Surrogate-model predictions

{"compound": "Fd3̄m ZrW₂(111) deposited on I4/mcm TiSb₂(112)", "method": "ML-predicted r2SCAN+rVV10", "W_sep [J m⁻²]": 4.1}
{"compound": "Pm3̄m ScRh₃(100) deposited on Fd3̄m Si(110)", "method": "ML-predicted r2SCAN+rVV10", "remark": "this method failed a lab check: work of separation", "W_sep [J m⁻²]": 5.55}
{"compound": "R3̄m HgIn(112̄0) deposited on P4₂/mnm GeO₂(100)", "method": "ML-predicted r2SCAN+rVV10", "remark": "this method failed a lab check: work of separation", "W_sep [J m⁻²]": 0.58}
{"compound": "Pm3̄m NdCd(110) deposited on Pm3̄m PrMg(100)", "method": "ML-predicted r2SCAN+rVV10", "W_sep [J m⁻²]": 1.87}
{"compound": "Fm3̄m Ir(100) deposited on Pbcn Mo₂C(111)", "method": "ML-predicted r2SCAN+rVV10", "W_sep [J m⁻²]": 5.27}
{"compound": "Im-3m Li(100) on Pnma Nb2C(100)", "method": "ML-predicted r2SCAN+rVV10", "W_sep [J m⁻²]": 2.25}
{"compound": "C2/m TaAs₂(101̄) deposited on P6₃/mmc MoSe₂(0001)", "method": "ML-predicted r2SCAN+rVV10", "remark": "this method failed a lab check: work of separation", "W_sep [J m⁻²]": 0.28}
{"compound": "Pm-3m NdHg(110) on P42/mnm SnO2(110)", "method": "ML-predicted r2SCAN+rVV10", "remark": "this method failed a lab check: work of separation", "W_sep [J m⁻²]": 2.47}
{"compound": "P6₃/mmc Mo₂GaC(0001) deposited on Im3̄m Li(100)", "method": "ML-predicted r2SCAN+rVV10", "W_sep [J m⁻²]": 2.54}
{"compound": "P3̄m1 PtSe₂(0001) deposited on I4/mcm TiSb₂(112)", "method": "ML-predicted r2SCAN+rVV10", "W_sep [J m⁻²]": 0.58}
{"compound": "Im3̄m Li(100) deposited on I4/mmm Mn₃Ga(001)", "method": "ML-predicted r2SCAN+rVV10", "W_sep [J m⁻²]": 1.96}
{"compound": "P4/mmm NbIr(110) on Pnma Ir2Si(100)", "method": "ML-predicted r2SCAN+rVV10", "W_sep [J m⁻²]": 5.7}
{"compound": "Fm3̄m Co₂MnAl(100) deposited on P4̄3m Cu₃VSe₄(100)", "method": "ML-predicted r2SCAN+rVV10", "remark": "this method failed a lab check: work of separation", "W_sep [J m⁻²]": 1.92}
{"compound": "Ce(001)/Mo-terminated Mo₃Si(110) interface", "method": "ML-predicted r2SCAN+rVV10", "remark": "this method has passed no lab check, and failed one on pairs that react", "W_sep [J m⁻²]": 3.86}
{"compound": "P6₃/mcm Zr₅Al₃C(0001) deposited on P6₃/mmc MoS₂(0001)", "method": "ML-predicted r2SCAN+rVV10", "remark": "this method failed a lab check: work of separation", "W_sep [J m⁻²]": 1.38}
{"compound": "I4/m Ti₅Te₄(110) deposited on P6₃/mmc Zr₂InN(0001)", "method": "ML-predicted r2SCAN+rVV10", "W_sep [J m⁻²]": 2.21}
{"compound": "P2₁/c Ba₃P₁₄(010) deposited on F4̄3m InSb(100)", "method": "ML-predicted r2SCAN+rVV10", "W_sep [J m⁻²]": 0.73}
{"compound": "Ccce AuSn4(010) on Pm-3m VRh3(111)", "method": "ML-predicted r2SCAN+rVV10", "W_sep [J m⁻²]": 2.81}
{"compound": "P4/mmm CuAu(110) deposited on P4₂/nmc Nb₄O₅(101)", "method": "ML-predicted r2SCAN+rVV10", "W_sep [J m⁻²]": 2.21}
{"compound": "P4/mmm TiAlN2(001) [rock salt (100)] on Fm-3m Co2FeSi(110)", "method": "ML-predicted r2SCAN+rVV10", "W_sep [J m⁻²]": 3.34}
{"compound": "Pm3̄m YB₆(110) deposited on Im3̄m W(110)", "method": "ML-predicted r2SCAN+rVV10", "W_sep [J m⁻²]": 4.16}
{"compound": "R32 Ni₃Se₂(112̄0) deposited on I4̄2m Cu₂HgSiTe₄(110)", "method": "ML-predicted r2SCAN+rVV10", "remark": "this method failed a lab check: work of separation", "W_sep [J m⁻²]": 1.27}
{"compound": "Cmcm ScSi(010) deposited on F4̄3m GaAs(110)", "method": "ML-predicted r2SCAN+rVV10", "remark": "this method failed a lab check: work of separation", "W_sep [J m⁻²]": 1.45}
{"compound": "Pmc2₁ ScAlN₂(110) [wurtzite (10-10)] deposited on P4/nmm NdOCl(001)", "method": "ML-predicted r2SCAN+rVV10", "W_sep [J m⁻²]": 0.52}
{"compound": "Cmcm YGe3(001) on Pmn21 WTe2(001)", "method": "ML-predicted r2SCAN+rVV10", "W_sep [J m⁻²]": 0.49}
{"compound": "P3̄m1 SnS₂(0001) deposited on Pnma GeSe(100)", "method": "ML-predicted r2SCAN+rVV10", "W_sep [J m⁻²]": 0.32}
{"compound": "P6₃/mmc AlTi₄N₃(0001) deposited on Imma BaAg₂(011)", "method": "ML-predicted r2SCAN+rVV10", "W_sep [J m⁻²]": 2.22}
{"compound": "Fm-3m Al(111) on Cmcm ScGe2(021)", "method": "ML-predicted r2SCAN+rVV10", "W_sep [J m⁻²]": 1.89}
{"compound": "Y(0001)/V₂C(111) interface", "method": "ML-predicted r2SCAN+rVV10", "remark": "this method has passed no lab check, and failed one on pairs that react", "W_sep [J m⁻²]": 3.32}
{"compound": "Cc Cu₂SiSe₃(010) deposited on P4̄m2 Si₃Ge(112) [diamond structure (110)]", "method": "ML-predicted r2SCAN+rVV10", "W_sep [J m⁻²]": 2.01}
{"compound": "P6₃/m Nb₃Se₄(101̄0) deposited on P4/mmm K₂PtCl₄(001)", "method": "ML-predicted r2SCAN+rVV10", "remark": "this method failed a lab check: work of separation", "W_sep [J m⁻²]": 0.81}
{"compound": "Fm3̄m Cu(100) deposited on Fm3̄m ZrB₁₂(100)", "method": "ML-predicted r2SCAN+rVV10", "W_sep [J m⁻²]": 3.51}